# Properties predicted by machine learning for known or invented materials

ML-r²SCAN+U run on MgCuSiO₄ (No. 74) finished: volume = 9.94 Å³/atom
ML-r2SCAN meta-GGA run on Cu₂CaGeSi (No. 107) finished: Poisson ratio = 0.259
ML-HSE06 hybrid DFT run on Pb₇Sb₂F₂₀ (No. 12) finished: refractive index = 1.77
ML-r²SCAN+U+rVV10 run on Fe₂Mn₂TaS₂O₁₄ (No. 1) finished: lead of parallel spins over the best other order = -41 meV per magnetic atom